Formula & Space group & Case & Theory & Formation energy E$_f$ [eV] \\
\hline
Zn$_3$Sc$_4$N$_6$ & R$\bar{3}$m, No. 166 & neutral Vac$_\text{N}$, N-rich regime & ML-r²SCAN & 1.1 \\
Mn$_4$Al$_3$Sn & P4/nmm, No. 129 & neutral Vac$_\text{Sn}$, Sn-rich regime & ML-r²SCAN & 0.9 \\
MgAuCd$_2$ & I4/mmm, No. 139 & neutral Vac$_\text{Mg}$, Mg-rich regime & ML-r²SCAN & 0.5 \\
cubic indium nitride & - & neutral Vac$_\text{In}$, In-rich regime & ML-r²SCAN & 5.4 \\
silver hexathiohypodiphosphate & P2$_1$/c, No. 14 & neutral Vac$_\text{S}$, S-rich regime & ML-r2SCAN+rVV10 & 1.3 \\
MgPdSb & P6$_3$/mmc, No. 194 & neutral Vac$_\text{Pd}$, Pd-rich regime & ML-r²SCAN & 1.0 \\
BiCuMgS$_3$ & P2$_1$/m, No. 11 & neutral Vac$_\text{S}$, S-rich regime & ML-r2SCAN+D4 & 2.1 \\
Ta12WO33 & C2 & neutral W vacancy, W-rich & ML-r²SCAN & 13.4 \\
cesium niobate & R$\bar{3}$, No. 148 & neutral Vac$_\text{O}$, O-rich regime & ML-r²SCAN & 5.8 \\
C$_7$H$_8$N$_4$S & P2$_1$, No. 4 & neutral Vac$_\text{H}$, H-rich regime & ML-r²SCAN & 1.7 \\
Hg$_2$CdSe$_3$ & Cc, No. 9 & neutral Vac$_\text{Se}$, Se-rich regime & ML-r2SCAN+rVV10 & 1.6 \\
SnSi7C8 & R3m & neutral Si vacancy, Si-rich & ML-r²SCAN & 5.9 \\
PbCoF4 & Cmc21 & neutral Co vacancy, Co-rich & ML-r2SCAN+U & 4.3 \\
CdGeAs2 & I-42d & neutral As vacancy, As-rich & ML-r²SCAN & 1.9 \\
RbMnSn$_3$ & I4mm, No. 107 & neutral Vac$_\text{Sn}$, Sn-rich regime & ML-r²SCAN & 0.8 \\
Fe$_{13}$Ir$_3$ & Amm2, No. 38 & neutral Vac$_\text{Ir}$, Ir-rich regime & ML-r²SCAN & 2.1 \\
HfZr$_2$Sn & P4/mmm, No. 123 & neutral Vac$_\text{Zr}$, Zr-rich regime & ML-r²SCAN & 1.7 \\
Cs$_5$Ga$_3$Se$_7$ & C2/m, No. 12 & neutral Vac$_\text{Se}$, Se-rich regime & ML-r²SCAN & 2.4 \\
HfTi$_2$O$_6$ & P1, No. 1 & neutral Vac$_\text{O}$, O-rich regime & ML-r²SCAN & 5.5 \\
Lu$_6$GaSe$_3$S$_2$ & C2/m, No. 12 & neutral Vac$_\text{Ga}$, Ga-rich regime & ML-r2SCAN+rVV10 & 2.6 \\
BaCu$_2$BiSb & P4/nmm, No. 129 & neutral Vac$_\text{Bi}$, Bi-rich regime & ML-r2SCAN+rVV10 & 1.0 \\
Tl$_2$MoSe$_4$ & Pnma, No. 62 & neutral Vac$_\text{Se}$, Se-rich regime & ML-r2SCAN+rVV10 & 2.1 \\
Ca$_3$Y$_2$O$_6$ & C2/m, No. 12 & neutral Vac$_\text{O}$, O-rich regime & ML-r²SCAN & 7.2 \\
Ba3Zn4Au9 & I4/mmm & neutral Au vacancy, Au-rich & ML-r²SCAN & 0.6 \\